compound  symmetry  system  method  remark  result
FePd12Sn3  P4/mmm  -  ML-r2SCAN meta-GGA  -  lowest bare plasma energy over all polarisations 2.22 eV
cubic strontium indium niobium oxide (Sr2InNbO6)  Fm-3m  (110)-oriented surface  ML-r2SCAN meta-GGA  -  occupied surface-state energy relative to the VBM 0.461 eV
tetragonal ZrSc12Ga14Fe36Sb3  I4mm  -  ML-r2SCAN meta-GGA  -  largest local moment 2.88 μB
orthorhombic erbium manganese silicide (ErMnSi)  Pnma  -  ML-r2SCAN meta-GGA  4f moments left out  spin polarization P of the electric current 7 %
Sr2SnOF6  Cc  at 300 K  ML-r2SCAN meta-GGA  -  lattice thermal diffusivity αL 0.57 mm²/s
rhombohedral intermetallic ScFeCuZn  R-3  -  ML-r2SCAN meta-GGA  -  elastic modulus c44 35.0 GPa
R-3c Ni3C(10-14) on Fm-3m Rb2O(111)  -  -  ML-r²SCAN+rVV10 with HSE06 band edges  this method failed a lab check  p-type barrier height 1.01 eV
tetragonal BaHf8C2N8  P4/mmm  -  ML-r2SCAN meta-GGA  -  total density of states (TDOS) at EF 0.159 per eV per atom
Co67N22H11 glass (ρ = 2.640 g/cm³)  -  -  ML-r²SCAN+rVV10  a learned potential made the glass  average distance between bonded atoms 2.077 Å
P4/nmm PbClF(001) on R-3m NaScO2(0001)  -  -  ML-r²SCAN+rVV10  -  interface dipole potential 1.48 eV
rhombohedral intermetallic Zr6TaAl5  R3  -  ML-r2SCAN meta-GGA  -  interband part of Im ε(ω) at a photon energy of 0.5 eV 68
tetragonal Y2Mg3AlGa2Sn2  P4/nmm  -  ML-r2SCAN meta-GGA  -  interband part of Im ε(ω) at a photon energy of 2 eV 25.4